Neural-network predictions for materials that may not exist (not calculations):

Formula  Symmetry  Case  Method  Remark  Result
lanthanum antimonide (100) [Fm-3m] with a silicon(100) [Fd-3m] overlayer  -  -  ML-r2SCAN+rVV10  this method failed a lab check  ideal work of separation (W_sep) 1.4 J/m^2
Rh2Sb/4H-SiC(0001) Schottky junction  -  -  ML-r2SCAN with HSE06 band edges  this method failed a lab check  electron Schottky barrier 1.4 eV
Ti2Ga2BiSbS10  No. 5  -  ML-HSE06  -  ion-clamped dielectric constant 8
Fm-3m NaCl(110) on P63/mmc MoSe2(0001)  -  -  ML-r2SCAN+rVV10 with HSE06 band edges  -  valence-band edge of NaCl above that of MoSe2 -2.3 eV
Si/Na-doped Al2O3 glass (11 cation % Si and 10 cation % Na)  -  -  ML-r2SCAN with HSE06's shift  a learned potential made the glass; this method failed a lab check  predicted Tauc optical gap 5.6 eV
Na4InAl3Bi2Sb14  No. 6  -  ML-HSE06  -  predicted E_gap 0.8 eV
MoO2(OH)2(100) surface  No. 64  from the bulk band edges  ML-HSE06  -  valence band maximum below the vacuum level 8.8 eV
Ta6Fe5Co(103) surface  No. 71  -  ML-r2SCAN  -  surface energy γ 2.8 J/m^2
VPd2/Cd2SeTe(110) Schottky junction  -  -  ML-r2SCAN with HSE06 band edges  this method failed a lab check  electron Schottky barrier -0.1 eV
junction between In0.3125Ga0.6875As0.25Sb0.75 and AlxGa1−xSb (x = 0.0625), pseudomorphic on InAs(001)  -  -  ML-HSE06 + SOC  this method failed a lab check  valence-band edge of In0.3125Ga0.6875As0.25Sb0.75 above that of Al0.0625Ga0.9375Sb 0.0 eV
Ag2MoS4  No. 111  S vacancy defect (VS)  ML-r2SCAN+rVV10 with HSE06 band edges  further charges may be stable  charge-state transition level (+1/0) referenced to the VBM 0.1 eV
iridium(100)–single-layer zirconium diselenide interface  -  -  ML-r2SCAN+rVV10  -  unrelaxed work of separation W_sep 1.8 J/m^2
Li2SnF6  No. 136  at 300 K  ML-r2SCAN  -  phonon thermal conductivity of the isotopically pure crystal 2.8 W/m·K
monolayer BiOI on Ag(100)  -  -  ML-r2SCAN+rVV10  -  unrelaxed work of separation W_sep 0.5 J/m^2
tantalum carbide (100)–single-layer tungsten disulfide interface  -  -  ML-r2SCAN+rVV10 with HSE06 band edges  this method failed a lab check  electron Schottky barrier 0.2 eV
Zn3Cr12Fe6GeAu2  No. 12  -  ML-r2SCAN  -  shear modulus of elasticity 63 GPa
SmTh3Ge3Mo4N7  No. 157  N diffusion via vacancies, path: the easiest  ML-r2SCAN on a learned potential's paths  -  migration barrier Em 1.7 eV
SrHfO3/KTa0.75Sb0.25O3 on SrZrO3(001)  -  -  an ML model of a dielectric-dependent hybrid + SOC  this method failed a lab check  valence-band edge of SrHfO3 above that of KTa0.75Sb0.25O3 -0.3 eV
MoSc2(100) surface  No. 227  -  ML-r2SCAN  -  E_vac − EF 3.2 eV
tin(100)/calcium oxide (001)  -  -  ML-r2SCAN+rVV10 with HSE06 band edges  -  electron Schottky barrier 2.6 eV
Y4BCl5  No. 12  -  ML-r2SCAN+rVV10  -  predicted E_gap 0.0 eV
Sc4AlRh3  No. 47  -  ML-r2SCAN  -  ħω_p 3.8 eV
Cs2NaCrF6  No. 225  -  ML-r2SCAN+U  -  electron band mass 8 m0
gallium-silicon-arsenic-tellurium glass (37 at.% Ga, 14 at.% Si, 35 at.% As and 14 at.% Te)  -  -  ML-r2SCAN+D3  a learned potential made the glass  predicted band gap excluding tail states 1.5 eV